Approximate values from a learned model (not calculations).

Formula & Method & Remark & Result \\
\hline
NiGa on ZnS(001) & ML-r2SCAN meta-GGA & - & interface energy E$_{int}$ 1.04 J/m^2 \\
Ga$_{0.4375}$In$_{0.5625}$Sb/Al$_{0.75}$Ga$_{0.25}$As$_{0.4375}$Sb$_{0.5625}$, coherently strained to (001)-oriented GaSb & ML-HSE06+SOC & this method failed a lab check & electron barrier from In$_{0.5625}$Ga$_{0.4375}$Sb into Al$_{0.75}$Ga$_{0.25}$As$_{0.4375}$Sb$_{0.5625}$ 0.35 eV \\